Approximate values from a learned model for real and hypothetical materials (not calculations)

According to ML-r2SCAN, LuSn₄Br₂O₃F₃ [P2₁] has an estimated band gap of 2.78 eV.